Surrogate-model predictions

Within estimated DFT-HSE06, a complex of a carbon-for-oxygen substitution and a tellurium-for-oxygen substitution (C_O–Te_O) in monoclinic Ga2O3 is found to have a binding energy Eb for (C_O-Te_O)^-2 from C_O^-2 + Te_O^0 (isolated defects minus complex) of 0.41 eV.